## Pt(111) coating on Y2O3(110)
ML-r2SCAN+rVV10 with HSE06 band edges results
Schottky barrier Φn: 3.10 eV